Machine-learning estimates for known or invented materials (not first-principles results).

ML-r2SCAN with HSE06 band edges predicts that the PdTe2–InAlP2(001) interface (remark: this method failed a lab check) has a Schottky barrier Φ_n of 1.25 eV. ML-r²SCAN predicts that Sr at infinite dilution in Mn (manganese) in Fm-3m has an enthalpy of solution from the pure element of 3.30 eV. ML-HSE06 gives CsYP2O7 (cesium yttrium pyrophosphate) in P21/c an estimated band gap E_g of 7.01 eV. ML-r2SCAN on a learned potential's paths predicts that V(K) migration in Cs3KU2O8 in Cc (ion charge: 1, path: the easiest) has an E_mig of 1.12 eV. ML-DD-RSH-CAM with spin-orbit coupling predicts that LaSmSiO5 in P21/c (remark: 4f levels left out) has an estimated band gap E_g of 7.89 eV. ML-HSE06 with spin–orbit coupling predicts that the junction between In0.125Ga0.875As0.625P0.375 and Ga0.875In0.125As, strained to GaAs (001) (remark: this method failed a lab check) has a barrier height for holes going from In0.125Ga0.875As0.625P0.375 to In0.125Ga0.875As of -0.19 eV. ML-r2SCAN+rVV10 with HSE06 band edges predicts that a film of Fm-3m Li2O(111) on Cmcm CaPtO3(010) has a barrier height for holes going from Li2O to CaPtO3 of -0.36 eV. ML-HSE06 predicts that Sr2YO3 in Immm has an estimated band gap E_g of 0.00 eV. ML-r²SCAN predicts that Hf3Rh2Ge in Cmmm has an estimated band gap E_g of 0.00 eV. ML-r2SCAN with HSE06 band edges predicts that TiSi2 on AlGaSb2(110) (remark: this method failed a lab check) has a Schottky barrier Φ_n of 0.40 eV. ML-r2SCAN+U predicts that PtGaCrO6 in P42nm has a formation enthalpy of -1.48 eV atom⁻¹. ML-r2SCAN, quasi-harmonic to first order predicts that CsSn6Cl2O8F9 in P-1 has a r2SCAN-calculated average linear thermal expansivity at room temperature of 16.7 ×10⁻⁶ K⁻¹.